Formula  Theory  Remark  Effective work function [eV]
AlTc gate on a-SiO2  ML-r²SCAN  a learned potential made the glass; this method failed a lab check  4.0
Be gate on a-ZrO2, with 4.5 O/nm² at the interface  ML-r²SCAN  a learned potential made the glass; this method failed a lab check  3.6
crystalline CrTa on amorphous ZrO2  ML-r²SCAN  a learned potential made the glass; this method failed a lab check  3.7
crystalline Mo3ZrN4 gate on a-ZrO2  ML-r²SCAN  a learned potential made the glass; this method failed a lab check  3.7
crystalline Nb3YN4 gate on a-HfSiO4, with 7 O/nm² at the interface  ML-r²SCAN  a learned potential made the glass; this method failed a lab check  5.0
Re3Ru on amorphous SiO2  ML-r²SCAN  a learned potential made the glass; this method failed a lab check  4.3
crystalline PdCu gate on a-HfO2  ML-r²SCAN  a learned potential made the glass; this method failed a lab check  4.9
Y3Fe on amorphous HfO2  ML-r²SCAN  a learned potential made the glass; this method failed a lab check  3.3
largely disordered IrTi on amorphous HfO2 with 7 O/nm² between them  ML-r²SCAN  a learned potential made the glass; this method failed a lab check  4.4
largely disordered HfMg gate on a-HfO2  ML-r²SCAN  a learned potential made the glass; this method failed a lab check  3.5
Mg3Sr gate on a-ZrO2  ML-r²SCAN  a learned potential made the glass; this method failed a lab check  3.5
TaN gate on a-HfSiO4  ML-r²SCAN  a learned potential made the glass; this method failed a lab check  4.2
crystalline Cu3Ti gate on a-Al2O3  ML-r²SCAN  a learned potential made the glass; this method failed a lab check  4.1
crystalline HfAlN2 on amorphous ZrO2 with 7 O/nm² between them  ML-r²SCAN  a learned potential made the glass; this method failed a lab check  4.2
Ga3Zr on amorphous SiO2  ML-r²SCAN  a learned potential made the glass; this method failed a lab check  4.3
largely disordered ReTl gate on a-HfO2  ML-r²SCAN  a learned potential made the glass; this method failed a lab check  4.1